Properties predicted by machine learning for possibly hypothetical materials:

Compound & Symmetry & Case & Theory & Remark & Result \\
\hline
Al0.4375Ga0.5625As0.9375Sb0.0625/AlxGa1−xAs (x = 0.4375) interface, (001) orientation, at the in-plane lattice constant of InAs0.1875P0.8125 & - & - & ML-HSE06+SOC & this method failed a lab check & valence band offset of the first layer with respect to the second layer 0.1 eV \\
ordered Hg0.75Zn0.25S & I-42m & (001) surface, from the bulk band edges & ML-HSE & - & ionization potential (IP) 5.9 eV \\
La-Ni-Au compound LaNiAu & C2/m & - & ML-r²SCAN & - & free-carrier plasma frequency 3.4 eV \\
calcium gadolinium oxide Ca4GdO5 & I4/m & - & ML-r²SCAN & - & K_0 123 GPa \\
Hg2PS16N4 & P3121 & - & ML-r2SCAN+rVV10 & - & K_0 14 GPa \\
Mo-Co-Al compound Mo6CoAl2 & P-62m & - & ML-r²SCAN & - & free-carrier plasma frequency 3.5 eV \\
Na2GeSeS2 & P21/c & - & ML-r²SCAN & without LO-TO splitting & highest Γ-point phonon frequency 412 cm⁻¹ \\
radium zinc oxide Ra2ZnO3 & C2/c & oxygen diffusion via vacancies, ion charge: -2, path: the easiest & ML-r2SCAN on a learned potential's paths & - & migration energy barrier 0.5 eV \\
amorphous germanium tantalum oxide (Ge0.81Ta0.19O2.095) & - & - & ML-r2SCAN+rVV10 & a learned potential made the glass & Young's modulus 55 GPa \\
C8H14N4S & P-1 & - & ML-DD-r2SCANH with spin-orbit coupling & - & predicted energy gap 5.5 eV \\
amorphous Fe71B17P12 & - & - & ML-r²SCAN & a learned potential made the glass & mass density ρ_m 7.0 g/cm^3 \\
Mn & P4132 & dilute Sc solute & ML-r²SCAN & - & enthalpy of solution from the pure element 0.1 eV \\
Mg-Rh-Bi compound Mg5Rh4Bi & P4/mmm & - & ML-r²SCAN & - & shear elastic modulus 37 GPa \\
Cu (111) in contact with KBr (110) & - & - & ML-r2SCAN+rVV10 with HSE06 band edges & - & Schottky barrier Φ_n 2.3 eV \\
Y2Ge2O7 & Fd-3m & Zr_Y center & ML-r2SCAN with HSE06 band edges & further charges may be stable & (+/0) donor level above the valence band 4.6 eV \\
amorphous Te-As-Al-Se (25 at.% As, 22 at.% Al and 18 at.% Se, balance Te) & - & - & an ML model of a learned potential & - & ρ_mass 4.6 g/cm^3 \\